A fitted model's guesses for real and hypothetical materials:

[ML-r2SCAN+rVV10] K3SbS4 (space group R3c): F_vib(200 K) = 2 meV atom⁻¹
[ML-r2SCAN with HSE06 band edges] interface between Co and CdS (10-10) (remark: this method failed a lab check): hole injection barrier = 1.9 eV